Estimated by a model fitted to DFT

{"formula": "PtSi(101) [Pnma] deposited on CaZnF4(001) [I41/a]", "xc": "ML-predicted r2SCAN+rVV10", "remark": "this method failed a lab check: work of separation", "work of separation [J/m²]": 0.66}
{"formula": "OsAs2(010) [Pnnm] deposited on GaP(100) [F-43m]", "xc": "ML-predicted r2SCAN+rVV10", "work of separation [J/m²]": 1.63}
{"formula": "LaB6(111) [Pm-3m] deposited on Ta2C(01-11) [P-3m1]", "xc": "ML-predicted r2SCAN+rVV10", "work of separation [J/m²]": 2.42}
{"formula": "R-3 MgPdF6(01-12) on P-3m1 MgO2H2(0001)", "xc": "ML-predicted r2SCAN+rVV10", "work of separation [J/m²]": 0.64}
{"formula": "Rh(111) [Fm-3m] deposited on Pr2O2S(01-11) [P-3m1]", "xc": "ML-predicted r2SCAN+rVV10", "remark": "this method failed a lab check: work of separation", "work of separation [J/m²]": 1.77}
{"formula": "NbB2(0001) [P6/mmm] deposited on Si(110) [Fd-3m]", "xc": "ML-predicted r2SCAN+rVV10", "remark": "this method failed a lab check: work of separation", "work of separation [J/m²]": 4.26}
{"formula": "Cr(110) coating on orthorhombic perovskite-type NaTaO3(120)", "xc": "ML-predicted r2SCAN+rVV10", "remark": "this method failed a lab check: a work of adhesion's change between two substrates", "work of separation [J/m²]": 1.49}
{"formula": "P63/mcm Y5Ge3(0001) on Im-3m Nb(111)", "xc": "ML-predicted r2SCAN+rVV10", "work of separation [J/m²]": 3.48}